Machine-learning estimates, not calculations

We ran ML-estimated r2SCAN+rVV10 on orthorhombic Ni2Si (001)/MgCu2-type YNi2 (100) and found that its interfacial work of separation is 3.64 J/m². When P21/m PbTi3O7(100) on I-42d CuGaS2(110) is calculated with ML-estimated r2SCAN+rVV10, the interfacial work of separation is 0.64 J/m². When Pm-3m CuAu3(110) on P-3m1 La2O3(01-11) is calculated with ML-estimated r2SCAN+rVV10 (remark: this method failed a lab check: work of separation), the interfacial work of separation is 1.02 J/m². When L12 TmIn3 (110)/cubic TiIr3 (110) is calculated with ML-estimated r2SCAN+rVV10, the interfacial work of separation is 3.74 J/m². When FeB-type TiB (001)/orthorhombic Cu2CdGeS4 (010) is calculated with ML-estimated r2SCAN+rVV10 (remark: this method failed a lab check: work of separation), the interfacial work of separation is 2.73 J/m². When C2/m Ni3Sn4(100) on Cmcm InI(001) is calculated with ML-estimated r2SCAN+rVV10 (remark: this method failed a lab check: work of separation), the interfacial work of separation is 1.16 J/m². When Pnma Co2Si(100) on C2/m Ca3V2O8(100) is calculated with ML-estimated r2SCAN+rVV10 (remark: this method failed a lab check: work of separation), the interfacial work of separation is 1.6 J/m². We ran ML-estimated r2SCAN+rVV10 on hexagonal Nb3S4 (10-10)/monoclinic V2O5 (001) (remark: this method failed a lab check: work of separation) and found that its interfacial work of separation is 1.65 J/m². We ran ML-estimated r2SCAN+rVV10 on I41md TaP(101) on R-3m Y2C(0001) and found that its interfacial work of separation is 3.76 J/m². When P42/mnm MoO2(001) on P-3m1 MgBe2N2(0001) is calculated with ML-estimated r2SCAN+rVV10 (remark: this method failed a lab check: work of separation), the interfacial work of separation is 1.52 J/m². When hexagonal Co (0001)/cubic NaBr (100) is calculated with ML-estimated r2SCAN+rVV10 (remark: this method failed a lab check: work of separation), the interfacial work of separation is 0.46 J/m². We ran ML-estimated r2SCAN+rVV10 on Pb(001) on Ni2B(101) (CuAl2 structure) (remark: this method has passed no lab check, and failed one on pairs that react) and found that its interfacial work of separation is 2.23 J/m².